Approximate values from a learned model for materials that may not exist (not first-principles results)

silver hafnium titanium oxide (Ag2HfTiO5) in I4/mmm; ML-DFT-HSE06; estimated Eg: 2.69 eV
RbCuScCl6 in C2; ML-DFT-HSE06; estimated Eg: 2.90 eV
Rb2Sc(HVO3)2F in P-3m1; ML-DFT-HSE06; estimated Eg: 4.27 eV
Sr16LaHf15O47F in P63/mmc; ML-DFT-HSE06; estimated Eg: 5.23 eV